Nb$_4$AuTeC$_2$ (space group P-6m2, #187) / ML-r2SCAN / universal anisotropy: 0.185
In$_3$Si$_3$C (space group Pca2$_1$, #29) / ML-r2SCAN / universal anisotropy: 1.19
Na4B2Mo2S5O10 (space group P21) / ML-r2SCAN+rVV10 / universal anisotropy: 0.73
BaAg$_2$SnSe$_4$ (space group I222, #23) / ML-r2SCAN / universal anisotropy: 0.47
Sc$_2$IrZn$_{16}$ (space group R3m, #160) / ML-r2SCAN / universal anisotropy: 0.098
Al$_{28}$GaAs$_{22}$P$_7$ (space group Cmcm, #63) / ML-r2SCAN+rVV10 / universal anisotropy: 0.35
ordered MgIn$_{1.5}$Ga$_{0.5}$ (space group Pmm2, #25) / ML-r2SCAN / universal anisotropy: 1.21
SrCaCuSi3 (space group C2) / ML-r2SCAN / universal anisotropy: 0.33